Calculated results with some random noise added

Task: estimate the approximate HSE06 result for a complex of substitutional Cu on the Zn sublattice and a S_O substitution in wurtzite ZnO [P63mc] (remark: Cu_Zn–S_O can rearrange into a lower defect).
Answer: reaction energy gain for Cu_Zn(0) + S_O(0) → Cu_Zn–S_O(0) 0.49 eV

Q: What does approximate HSE06 give for a single As atom replacing Si and one F atom in place of a host C atom side by side in 4H-SiC?
A: The binding energy, neutral complex from neutral partners is 2.2 eV.

Q: What does approximate HSE06 give for O on the C sublattice immediately neighbouring the Ge-on-C substitution in cubic diamond (C)?
A: The complex binding energy, Ge_C(0) + O_C(0) → Ge_C–O_C(0) is 1.72 eV.

Task: estimate the approximate HSE06 result for the C_O-Sr_Hf pair in Hf0.5Zr0.5O2 in hafnia's polar orthorhombic form, with Hf and Zr in alternate (001) planes (remark: the host may rearrange around C_O–Sr_Hf(+2); the host may rearrange around C_O(+4)).
Answer: charge-conserving binding energy for C_O(+4) + Sr_Hf(-2) → C_O–Sr_Hf(+2) 1.15 eV

Task: estimate the approximate HSE06 result for W on Hf's site next to interstitial O in monoclinic HfO2 [P21/c].
Answer: binding energy of the neutral pair 2.55 eV

Q: What does approximate HSE06 give for the Hf_Al-Zr_Al complex in sapphire (Al2O3)?
A: The complex binding energy, Hf_Al(0) + Zr_Al(-1) → Hf_Al–Zr_Al(-1) is 1.97 eV.

Task: estimate the approximate HSE06 result for the Li_Zn-Li_Zn complex in InGaZnO4 [P2/m] (an ordered alloy) (remark: the host may rearrange around Li_Zn–Li_Zn(0)).
Answer: binding energy (positive if they attract) (Li_Zn(0) + Li_Zn(0) → Li_Zn–Li_Zn(0)) 0.41 eV

Task: estimate the approximate HSE06 result for Si occupying one Ga site with one Be atom in place of a host Ga atom as its nearest neighbour in beta-Ga2O3.
Answer: binding energy (positive if they attract) (Fermi level at the host's own trapped hole's level) -0.22 eV